A machine-learned model estimated all of the following values to approximate the stated functional; they are not calculations or measurements. Some random noise has been added.

The table lists the ML-r²SCAN minimum segregation energy (interface minus semiconductor interior, at the most favourable site) for an interstitial chlorine atom sitting between the nickel film and the silicon(100) surface (remark: an idealized interface) as -2.4 eV.
Density functional theory with ML-r²SCAN puts the segregation energy for platinum at an interstitial site at the silicon(100) face beneath a layer of platinum monogermanide (MnP type) (remark: an idealized interface) at about -1.14 eV.
Going by ML-HSE, the binding energy for neutral pair from neutral constituents (isolated defects minus complex) for the C_Ge–Fᵢ complex in rutile GeO₂ should be 2.7 eV.
For a system consisting of a pair made of Ta in an interstitial position and Pt at a substitutional site (Ta(i)–Pt(Si)) in diamond cubic silicon, the ML-HSE Eb for neutral defects (> 0 is attractive) is 1.9 eV.
Using ML-HSE, we find that the complex binding energy for neutral defects (positive means attraction) for the Bi_Si-W_i complex in 3C-silicon carbide is 0.30 eV.
The ML-r²SCAN number for the interface segregation energy of palladium at an interstitial site at the plane of contact between Hf₃Si₂ and silicon(111) (remark: an idealized interface) is about -1.71 eV.
Evaluating the interfacial dopant segregation energy for bismuth occupying one Si site at the chromium (bcc)/silicon(111) interface (remark: an idealized interface) with ML-r²SCAN gives -1.16 eV.
The ML-r²SCAN interfacial segregation energy (energy at the preferred interface site, taking the semiconductor interior as zero) for a single chlorine interstitial placed at the pentavanadium trisilicide-on-SiGe(110) interface (remark: an idealized interface) is -2.7 eV.
Question: For Sb on Si's site next to interstitial Mn in diamond cubic Si (Fd-3m), what is the binding energy E_b (neutral defects, energy cost of separating the pair) in ML-HSE? Answer: 0.7 eV.
When sulfur at a site normally held by Ge located at the germanium(100)/Al₂Si₂O₇ boundary (remark: an idealized interface; a learned potential made the glass) is treated with ML-r²SCAN, the segregation energy (minimum dopant energy over interface sites minus its energy within the semiconductor) is -2.7 eV.
Entry for antimony(0001)/nickel monosilicide (111) with sulfur at 1.14 monolayer coverage between film and substrate (remark: not checked against measurements): ML-r²SCAN relaxed work of separation (impurity left on the energetically preferred surface) = 0.13 J/m^2.
ML-HSE predicts the E_bind (> 0 is attractive) for neutral defects for a vacant B site next to a Zr interstitial in zinc-blende BAs to be 4.7 eV.
For substitutional arsenic on the Si site at an interface site in the molybdenum mononitride/silicon(110) stack (remark: an idealized interface), the segregation energy (negative when the best interface site is more stable than a site inside the semiconductor) at the ML-r²SCAN level of theory is -0.30 eV.
At the ML-HSE level, the E_bind for neutral pair from neutral constituents (isolated defects minus complex) for B on Ge's site next to interstitial Fe in diamond-cubic Ge (Fd-3m) is 1.6 eV.
The table lists the ML-HSE full dissociation energy (cost of separating the cluster into a vacancy and individual dopants, all neutral) for a dopant-vacancy complex of composition GaP2V in Si (silicon) as 4.85 eV.
Applied to gold(001) deposited over 1.5 atoms/nm² of hydrogen on rhenium diboride (101̄0) (remark: this method has passed no lab check, and failed one on pairs that react), ML-r²SCAN+rVV10 gives the interfacial work of separation (both surfaces relaxed, impurity retained by the one that binds it more strongly) as about 3.1 J/m^2.
In ML-r²SCAN, the interfacial dopant segregation energy associated with a single molybdenum interstitial placed at the vanadium-on-silicon(110) interface (remark: an idealized interface) is -2.43 eV.
We report the ML-r²SCAN relaxed separation work (lower of the values for leaving the impurity on the film or on the substrate) for an overlayer of indium(101) on strontium oxide (001) with a sheet density of 3.4e14 chlorine atoms per cm² at the buried interface (remark: not checked against measurements) as 0.5 J/m^2.
